Formula	Symmetry	Functional	Remark	Top optical phonon [cm-1]
In2ScF9	#150	ML-DFT-r2SCAN	without LO-TO splitting	621
Ca3Co3Fe2O12	#142	ML-r2SCAN+U	without LO-TO splitting	704
Zn2NiSeO6	#15	ML-r2SCAN+U	without LO-TO splitting	731
Ba2PaP3	#12	ML-r2SCAN+rVV10	without LO-TO splitting	289